To the reader: each result here is what a machine-learned model estimates the named functional would give, not a calculation or measurement. Some random noise has been added.

Based on ML-estimated HSE06, the overall binding energy for a complex of one vacancy and one Bi and two Sn on adjoining lattice sites in germanium (remark: all defects neutral) is estimated at about 3.04 eV.
Entry for Al at an interstitial site bound to a vacancy whose nearest neighbours include one P in silicon: ML-estimated HSE06 incremental binding energy (separate cluster and interstitial minus the combined complex, all neutral) = 5.93 eV.
Within ML-estimated HSE06, the trap binding energy (last interstitial only, all species neutral, positive if trapped) for an extra Mo atom between lattice sites bound to a vacancy whose nearest neighbours include two B in Si comes to 3.6 eV.
As for Te on a host lattice site and the In_Ge substitutional defect in adjacent positions in the Ge (Fd-3m) lattice, the pairing energy (isolated neutral defects minus neutral pair, positive if bound) with ML-estimated HSE06 comes out at 1.7 eV.
For the nearest-neighbour pair of a single Ni atom replacing Si and the Ni-on-Si substitution in silicon, we find the ML-estimated HSE06 binding energy (neutral pair relative to its separate neutral parts, positive if bound) to be 0.62 eV.
Method: ML-estimated HSE06; property: neutral-pair binding energy (positive when the pair is more stable than its separate neutral parts); structure: Pd on the Ge sublattice and one Sr atom in place of a host Ge atom side by side in SiGe, ordered as zinc blende (the real alloy is random); value: 1.4 eV.
Entry for a complex of an extra Li atom between lattice sites and the Ca_Ge substitutional defect at nearest-neighbour separation in SiGe, ordered as zinc blende (the real alloy is random): ML-estimated HSE06 binding energy (energy released when two neutral defects form a neutral pair) = 1.9 eV.
Entry for the B4V complex in Si: ML-estimated HSE06 total neutral-cluster binding energy = 2.9 eV.
Applied to germanium with the C_Ge substitutional defect sitting right next to the Zn interstitial, ML-estimated HSE06 gives the binding energy (cost of moving the two defects far apart, all species neutral) as about 0.7 eV.
For a defect pair in SiGe with O on the Si sublattice next to Hf on the Ge sublattice, the binding energy (neutral pair relative to its separate neutral parts, positive if bound) at the ML-estimated HSE06 level of theory is 3.3 eV.
We report the ML-estimated HSE06 pair stabilization energy (energy saved by combining two neutral defects into a neutral complex) for a complex of an extra Na atom between lattice sites and an extra Li atom between lattice sites at nearest-neighbour separation in silicon as about 0.69 eV.
Estimated pairwise binding energy for a single Pt atom replacing Si and a substitutional Pt atom side by side in silicon (remark: all defects neutral) (ML-estimated HSE06): about 0.38 eV.
For a pair of adjacent defects in SiGe, ordered as zinc blende (the real alloy is random) comprising Ag occupying one Ge site and an extra Fe atom between lattice sites, we find the ML-estimated HSE06 pair binding energy (neutral charge states, negative if unbound) to be about 1.1 eV.
With the ML-estimated HSE06 functional, the total cluster binding energy for a vacancy decorated with one As and two P on adjacent substitutional sites in Si (Fd-3m) (remark: all defects neutral) works out to 5.10 eV.
Our ML-estimated HSE06 estimate of the pair stabilization energy (energy saved by combining two neutral defects into a neutral complex) for the 1NN complex of the Cu_Si substitutional defect with a single Mn interstitial in Si (Fd-3m) is 2.1 eV.
Within ML-estimated HSE06, the incremental interstitial binding energy for Ge containing an interstitial B atom attached to a cluster of two N substituted next to a vacancy (remark: all defects neutral) comes to 4.0 eV.
